According to ML-r2SCAN, a dilute W solute in In (#139) has a heat of solution from its element of 3.10 eV.
According to ML-r2SCAN, a dilute Au solute in fcc Cr has a heat of solution from its element of 0.88 eV.